formula, theory, remark, electron barrier [eV]
Mo3Os on top of diamond(110), ML-r2SCAN with HSE06 band edges, this method failed a lab check, 4.33
HfPd3 on top of Ga2AsSb(001), ML-r2SCAN with HSE06 band edges, this method failed a lab check, 0.18
Sr on top of AlN(0001), ML-r2SCAN with HSE06 band edges, this method failed a lab check, 1.84
LaH2 on top of AlN(000-1), ML-r2SCAN with HSE06 band edges, this method failed a lab check, 2.71
La2Sb on top of ZnO(10-10), ML-r2SCAN with HSE06 band edges, this method failed a lab check, -0.29
YB12 on top of GaAs(110), ML-r2SCAN with HSE06 band edges, this method failed a lab check, 0.43
YCo5 on top of GaN(10-10), ML-r2SCAN with HSE06 band edges, this method failed a lab check, 1.01
MgAu on top of InGaP2(001), ML-r2SCAN with HSE06 band edges, this method failed a lab check, 0.83
MoNi4 on top of 4H-SiC(000-1), ML-r2SCAN with HSE06 band edges, this method failed a lab check, 1.32
Nb6C5 on top of ZnSe(110), ML-r2SCAN with HSE06 band edges, this method failed a lab check, 0.76
TaOs on top of InAs(100), ML-r2SCAN with HSE06 band edges, this method failed a lab check, -0.37
ErGa3 on 6H-SiC(000-1), ML-r2SCAN with HSE06 band edges, this method failed a lab check; 4f levels left out, 2.06